Calculated results with some random noise added

Within approximate HSE06, Mg on the Hf sublattice paired with the O monovacancy at nearest-neighbour distance in HfO2 (space group Pca21) is found to have a ε(-2/-4) − E_V of 5.67 eV.